Machine-learning estimates, not calculations

monoclinic gallium oxide, (Ba(Ga) + La(Ga)) complex by estimated HSE06 -> binding energy (positive if they attract) (between neutral defects) 0.38 eV
low quartz (silica), (V(Si) + Be(i)) complex by ML-predicted HSE06 (remark: shallow levels aren't counted) -> transition level above valence band (+2/+1) 0.71 eV